Values estimated by a neural network (not simulated directly).

Sn3N4 (space group P63/m), temperature: 300 by ML-r²SCAN -> lattice contribution to the thermal conductivity at room temperature (directional average, single isotope per element, r2SCAN + BTE) 39 W m⁻¹ K⁻¹
monoclinic GdAl<sub>2</sub>BiO<sub>6</sub> (space group No. 11) by ML-r2SCAN+U -> m<sub>h</sub>* 1.72 mₑ
Sr3P14 (space group P21/c) by ML-r²SCAN (remark: without LO-TO splitting) -> highest-frequency Γ mode without LO–TO splitting 468 cm-1
hexagonal Al<sub>3</sub>Bi<sub>2</sub>N<sub>5</sub>O<sub>20</sub> (space group No. 194), temperature: 300 by ML-r²SCAN -> lattice contribution to the thermal conductivity at room temperature (directional average, single isotope per element, r2SCAN + BTE) 1.33 W m⁻¹ K⁻¹
monoclinic CuMgGe<sub>2</sub>O<sub>6</sub> (010) (space group No. 15), from the bulk band edges by ML-HSE06 -> IP 8.10 eV
a-Zn<sub>0.67</sub>Ga<sub>0.21</sub>Sn<sub>0.12</sub>O<sub>1.225</sub> by ML-r2SCAN+rVV10 (remark: a learned potential made the glass) -> E 102 GPa
amorphous Co<sub>0.64</sub>Ni<sub>0.22</sub>Hf<sub>0.14</sub> alloy by ML-r²SCAN (remark: a learned potential made the glass) -> formation energy -0.04 eV/atom
amorphous Ti90Sr10 oxide by ML-r2SCAN with HSE06's shift (remark: a learned potential made the glass; this method failed a lab check) -> estimated Tauc gap energy E<sub>T</sub> 4.08 eV
tetragonal La<sub>2</sub>Be<sub>2</sub>ZrO<sub>7</sub> (100) (space group No. 113) by ML-r²SCAN -> IP 5.59 eV
GaAs–Al<sub>0.8125</sub>In<sub>0.1875</sub>As heterointerface, (001) orientation, at the in-plane lattice constant of In<sub>0.3125</sub>Ga<sub>0.6875</sub>As by ML-HSE06 + SOC (remark: this method failed a lab check) -> conduction band offset (In<sub>0.1875</sub>Al<sub>0.8125</sub>As relative to GaAs) 0.43 eV
cubic NbPt<sub>5</sub>Mo<sub>4</sub> (space group No. 225) by ML-r²SCAN -> bulk modulus 284 GPa
a-Si<sub>0.72</sub>Al<sub>0.22</sub>B<sub>0.06</sub>O<sub>1.86</sub> by ML-r2SCAN+rVV10 (remark: a learned potential made the glass) -> dens. 2.29 g cm⁻³